Ta2YLaO8 in C2, No. 5 | ML-HSE06 | electronic permittivity: 4.12
PbAs2O4 in P21/c, No. 14 | ML-HSE06 | electronic permittivity: 3.97
Ni2Te4O11 in P21/c, No. 14 | ML-r2SCAN | electronic permittivity: 4.82
InZn3HoNaKTe7 in P-1, No. 2 | ML-r2SCAN and r2SCAN+rVV10 | electronic permittivity: 7.09